Estimates for ideal, clean interfaces

We ran estimated r2SCAN+rVV10 on the CuAl (001)/Rh (100) interface and found that its interfacial work of separation is 4.71 J/m^2. We ran estimated r2SCAN+rVV10 on the TaRu (101)/Tl (10-10) interface and found that its interfacial work of separation is 2.01 J/m^2.